Machine-learning estimates, not calculations

* trigonal MgI2(0001)/monoclinic HfSe3(10-1) interface: ML-predicted r2SCAN+rVV10 work of separation (WoS) 0.2 J/m2
* Pm-3m SrHg(110) on Pnnm RuAs2(010): ML-predicted r2SCAN+rVV10 (remark: this method failed a lab check: work of separation) work of separation (WoS) 1.7 J/m2
* Be(0001) on SrO(001) (rock salt structure): ML-predicted r2SCAN+rVV10 (remark: this method failed a lab check: a work of adhesion's change between two substrates) interfacial cleavage energy 0.8 J/m2
* orthorhombic FeB(110)/rock-salt ThP(100) interface: ML-predicted r2SCAN+rVV10 work of separation (WoS) 2.1 J/m2
* bcc W(111)/trigonal PtSe2(0001) interface: ML-predicted r2SCAN+rVV10 work of separation (WoS) 2.2 J/m2
* wolframite InNbO4(010)/hexagonal LiO(0001) interface: ML-predicted r2SCAN+rVV10 work of separation (WoS) 1.1 J/m2
* hexagonal Ti5Si3(0001)/orthorhombic TiSi(001) interface: ML-predicted r2SCAN+rVV10 work of separation (WoS) 3.6 J/m2
* hcp Os(0001)/cubic K2O(111) interface: ML-predicted r2SCAN+rVV10 (remark: this method failed a lab check: work of separation) work of separation (WoS) 0.8 J/m2
* tetragonal MnGa(001)/L10 MnPt(001) interface: ML-predicted r2SCAN+rVV10 work of separation (WoS) 4.3 J/m2
* cubic HfRu(110)/orthorhombic Nb5B6(010) interface: ML-predicted r2SCAN+rVV10 work of separation (WoS) 4.7 J/m2
* Fm-3m Pt(110) on P6222 TaGe2(10-10): ML-predicted r2SCAN+rVV10 work of separation (WoS) 4.5 J/m2
* trigonal BaMg2Sb2(0001)/cubic GaSb(110) interface: ML-predicted r2SCAN+rVV10 work of separation (WoS) 0.6 J/m2
* tetragonal Y2BiO2(001)/cubic BaTe(100) interface: ML-predicted r2SCAN+rVV10 (remark: this method failed a lab check: work of separation) work of separation (WoS) 0.8 J/m2
* cubic Lu2Ti2O7(100)/orthorhombic ScAlN2(010) [wurtzite (10-10)] interface: ML-predicted r2SCAN+rVV10 work of separation (WoS) 1.5 J/m2
* tetragonal Sr3Ti2O7(001)/cubic FeS2(100) interface: ML-predicted r2SCAN+rVV10 work of separation (WoS) 0.7 J/m2
* Fm-3m NdS(100) on P4/nmm LaCuOSe(101): ML-predicted r2SCAN+rVV10 (remark: this method failed a lab check: work of separation) work of separation (WoS) 1.1 J/m2
* I4/mmm BaO2(110) on Pna21 ZnSiN2(010): ML-predicted r2SCAN+rVV10 work of separation (WoS) 0.8 J/m2
* Pm-3m BaSnO3(110) on I-42d CuInSe2(103): ML-predicted r2SCAN+rVV10 work of separation (WoS) 1 J/m2
* P42/mnm Ti2N(110) on Fm-3m HfC(100): ML-predicted r2SCAN+rVV10 work of separation (WoS) 2.8 J/m2
* CrB-type NiB(110)/Pu2C3-type Y2C3(110) interface: ML-predicted r2SCAN+rVV10 work of separation (WoS) 3.3 J/m2
* P63mc MoN(10-11) on P21/c LaTaO4(100): ML-predicted r2SCAN+rVV10 (remark: this method failed a lab check: work of separation) work of separation (WoS) 2.4 J/m2
* NiAl(110) on CaWO4(112) (scheelite structure): ML-predicted r2SCAN+rVV10 (remark: this method failed a lab check: a work of adhesion's change between two substrates) interfacial cleavage energy 0.7 J/m2
* rock-salt NdSb(100)/rutile RuO2(101) interface: ML-predicted r2SCAN+rVV10 work of separation (WoS) 2.1 J/m2
* Fm-3m PbS(100) on F-43m Li2AgSb(100): ML-predicted r2SCAN+rVV10 work of separation (WoS) 0.7 J/m2
* hexagonal Hf3Al3C5(0001)/monoclinic MoO2(100) interface: ML-predicted r2SCAN+rVV10 work of separation (WoS) 3 J/m2
* orthorhombic BaMgF4(010)/tetragonal BaSrTi2O6(100) [perovskite (110)] interface: ML-predicted r2SCAN+rVV10 work of separation (WoS) 0.8 J/m2
* TiSi2(001) (Fddd)/rhombohedral MoS2(0001) interface: ML-predicted r2SCAN+rVV10 (remark: this method failed a lab check: work of separation) work of separation (WoS) 0.7 J/m2
* P-3m1 Ba3MgNb2O9(10-12) on Fm-3m GeTe(100): ML-predicted r2SCAN+rVV10 work of separation (WoS) 0.7 J/m2
* fcc Ag(111)/hexagonal NbSi2(10-11) interface: ML-predicted r2SCAN+rVV10 work of separation (WoS) 2.3 J/m2
* film of NiAl(110) on VSi2(0001) (C40 structure): ML-predicted r2SCAN+rVV10 (remark: this method has passed no lab check, and failed one on pairs that react) interfacial cleavage energy 3.3 J/m2
* cubic Rb2S(110)/zircon-type HfSiO4(101) interface: ML-predicted r2SCAN+rVV10 work of separation (WoS) 1.2 J/m2
* hexagonal WC(11-20)/cubic Ge(110) interface: ML-predicted r2SCAN+rVV10 (remark: this method failed a lab check: work of separation) work of separation (WoS) 3.1 J/m2